Machine-learning estimates, not calculations

Compound, Symmetry, System, Theory, Result
cubic zinc sulfide, -, complex formed by N incorporated on the S sublattice and the Cr interstitial, ML-predicted HSE, Eb (energy released on pairing) for N_S^-1 + Cr_i^0 ⇌ (N_S-Cr_i)^-1 0.52 eV
o-hafnium oxide, No. 29, complex formed by As incorporated on the O sublattice and the Cr interstitial, ML-HSE, Eb (energy released on pairing) for Fermi energy at the conduction band edge 0.22 eV
θ-Al2O3, C2/m, Zr on Al's site next to interstitial C, estimated HSE, Eb (energy released on pairing) for Zr_Al^+1 + C_i^+3 ⇌ (Zr_Al-C_i)^+4 -1.53 eV
zinc-blende InP, F-43m, As on In's site next to Mg on In's site, estimated HSE, Eb (energy released on pairing) for As_In^0 + Mg_In^-1 ⇌ (As_In-Mg_In)^-1 0.12 eV